Provenance: each value below was estimated by a machine-learned model emulating the named method, and none was calculated or measured. Some random noise has been added.

Q: What is the ML-predicted HSE06 association energy (neutral pair from neutral constituents, positive = bound) for Au on Hf's site next to P on O's site in HfZrO4 (Pc, an ordered alloy)? A: 2.55 eV.
Going by ML-predicted HSE06, the association energy (neutral defects, positive if bound) for a Tiᵢ-Se_O pair in α-quartz germanium(IV) oxide (P3₁21) should be about -2.0 eV.
The predicted pair binding energy (neutral defects, positive if bound) for the C_S-Se_S associate in 2H-WS2 (P63/mmc), using ML-predicted HSE06, is 0.50 eV.
Evaluating the binding energy of the complex for neutral pair from neutral constituents (isolated defects minus complex) for a vacancy of Ge next to Cl on O's site in alpha-quartz GeO2 (P3121) with ML-predicted HSE06 gives 6.05 eV.
Question: For the C$_{P}$–Bi$_{P}$ pair in zinc-blende gallium phosphide (F$\bar{4}$3m, no. 216), what is the binding energy (positive if they attract) (between neutral defects) in ML-predicted HSE06? Answer: 0.1 eV.
With ML-predicted HSE06, the pairing energy (neutral defects, positive if bound) for a zirconium divacancy (V_Zr–V_Zr) in zircon-type ZrSiO4 is 1.2 eV.
The table lists the ML-predicted HSE06 association energy (energy cost of separating the pair) for neutral pair from neutral constituents for the Li<sub>Be</sub>–Li<sub>i</sub> complex in bromellite (BeO) as 7.5 eV.
We consider a complex of an Ag interstitial and F replacing O in bromellite (beryllium oxide), for which the ML-predicted HSE06 binding energy (positive if they attract) (between neutral defects) is 1.0 eV.
What does ML-predicted HSE06 give for the binding energy (positive if they attract) (between neutral defects) of a vacancy of Cu next to S on O's site in Cu2O (Pn-3m)? 0.32 eV.
Applied to the Ga(Sn)-Clᵢ associate in rutile tin dioxide, ML-predicted HSE06 gives the binding energy of the complex (energy released on pairing) for neutral defects as 2.1 eV.
